# ML estimates for real and hypothetical materials (not simulated directly)

## BaCoO2Cl (space group Cmcm)
ML-r2SCAN+U results
hole mass: 7 m_e

## La3Mg2In (space group Cmmm), (010) surface
ML-DFT (r2SCAN) results
work function: 3.1 eV

## Nb16Ga9Si3 (space group Pm)
ML-DFT (r2SCAN) results
estimated band gap: 0.0 eV

## NiInTiSe3 (space group Cmcm)
ML-hybrid DFT (HSE06) results
estimated band gap: 0.0 eV